Estimated by a model fitted to DFT

α-Al2O3 (R-3c), F on the O sublattice next to Ca occupying one Al site / ML-estimated HSE06 (remark: shallow levels aren't counted) / transition level below conduction band (+2/+1): 7.84 eV
HfO2 (P21/c), Pd atom at an interstitial site in the +1 charge state, monoclinic / ML-predicted r2SCAN / migration enthalpy: 2.87 eV
monoclinic ZrO2, one Sr atom in place of a host Zr atom adjacent to the Ag-on-Zr substitution / ML-predicted HSE06 / fixed-charge binding energy (q = -3): 0.52 eV
α-quartz SiO2, interstitial C next to interstitial O / ML-HSE06 (remark: shallow levels aren't counted) / transition level below conduction band (+2/+1): 7.18 eV
α-GaN, complex of iodine on the nitrogen site and a Be_i interstitial / ML-HSE06 / fixed-charge binding energy (q = 0): 0.59 eV
HfZrO4 (Pc), nearest-neighbor pair of a vacant O site and an In_Hf substitution, an ordered alloy / ML-HSE06 / reaction energy gain for In_Hf(-1) + v_O(0) → In_Hf–v_O(-1): 1 eV
3C-SiC, single Cl atom replacing C with P on the C sublattice as its nearest neighbour / surrogate HSE06 / neutral binding energy: -0.22 eV